Within ML-r2SCAN+rVV10, orthorhombic TaTl5S4Br2 (Amm2, No. 38) is found to have an electron effective mass m* of 0.92 m0.
tetragonal Fe2In6Ta3O20 (I-42d, No. 122) was studied in ML-r2SCAN+U, where its electron effective mass m* equals 3.5 m0.
Within ML-HSE06 with spin–orbit coupling, the ZnO/InAlN (In content 25%) heterojunction, strained to Cd0.24Zn0.76O (10−10) (remark: this method failed a lab check) is found to have a valence band step from In0.25Al0.75N to ZnO of 0.20 eV.
Within ML-DFT-r2SCAN, trigonal AgCrZn2Mn3Se8 (P3m1, No. 156) is found to have an intraband plasma frequency of 1.20 eV.